Machine-learning estimates for real and hypothetical materials:

[an ML model of a dielectric-dependent hybrid + spin-orbit coupling] LaAlO3–BaTiO3 heterointerface on GdScO3(001) (remark: this method failed a lab check): hole barrier from the first layer into the second = -0.14 eV
[ML-r2SCAN+rVV10] Ca4SbSe2Br (space group P-1): formation energy = -1.93 eV per atom
[ML-r²SCAN] Au2Nb3 (space group #139), neutral vacancy on the gold sublattice (V(Au)), Au-rich regime: formation energy = 1.87 eV
[ML-r²SCAN] Au2CuTi3 (space group #65): bulk modulus = 147 GPa